Machine-learning estimates, not calculations

Task: estimate the ML-estimated HSE result for a B atom occupying an Al lattice site neighboring a native O interstitial (B_Al–O_i) in corundum (alumina).
Answer: binding energy (positive if they attract) (Fermi level at the valence band's top) 0.87 eV